{"formula": "Au (gold)", "case": "dilute-limit Sc incorporation", "xc": "ML-DFT (r2SCAN)", "heat of solution ΔH_sol from the pure element [eV]": -2.52}
{"formula": "Ti", "sg": "P63/mmc", "case": "dilute Ir solute", "xc": "ML-DFT (r2SCAN)", "heat of solution ΔH_sol from the pure element [eV]": -1.36}